Learned estimates of DFT results

1L-Bi2Te3 on an indium(001) electrode by ML-r²SCAN+rVV10 with HSE06 band edges (remark: this method failed a lab check) → Schottky barrier height for electrons -0.75 eV
Ga2Zr5Ir3 (R-3m, rhombohedral) by ML-r2SCAN → K0 156 GPa